Machine-learning estimates, not calculations

ML-estimated r2SCAN+rVV10 predicts that the Sn(100)/B-terminated Mo₂B(001) (CuAl2 type) interface (remark: this method has passed no lab check, and failed one on pairs that react) has a work of separation of 1.87 J/m².
ML-estimated r2SCAN+rVV10 predicts that cubic KZnF₃(100) deposited on cubic CuI(110) has a work of separation of 0.25 J/m².
ML-estimated r2SCAN+rVV10 gives orthorhombic CaTi₂O₄(001) deposited on cubic Nb₃Pt(110) a work of separation of 2.78 J/m².
ML-estimated r2SCAN+rVV10 gives trigonal Ge₂Sb₂Te₅(0001) deposited on hexagonal CdSe(10-10) a work of separation of 0.34 J/m².